Estimates, from a fitted model

Columns: ML-estimated highest optical mode frequency [cm⁻¹]; ML-estimated atomic volume [Å³]
Fe2Gd2Cl, 287 21.5
Sb2S6O11, 989 16.55
CuCdKF5, 541 14.56
Ni2Ge4Fe2O13, 860 11.02
NiLiP, 448 12.86
K2NaCe0.03In0.97F6, 527 15.71
La12Ni2Na2Se21 (C2/c), 239 25.5
Ta2K5F15, 627 15.05
PtRb2Cl4, 326 31.9
Pb0.25Hf0.75Ti2O6, 819 11.12
Fe3Si2Te6, 471 24.9
Te2PtC2 (P-3m1), 1135 22.3
GaLiC (P63/mmc), 669 11.07
Pb3I2S2, 248 31.9
Fe5P2Ru2O16, 1095 11.48
ZrN0.455K0.455, 532 22.3
Ta3Sr2NaO10 (P4/mmm), 898 13.61
Sr3B4H12O3, 2620 10.68
Sr2AlNdO3.75S1.25, 713 16.40
LiBr0.2I0.8, 180 26.2
Ag3PS3, 500 20.6
Pb3Rb6Pr2O9, 560 22.4
VYCeSrO6, 744 13.39
LaScSe3, 261 25.2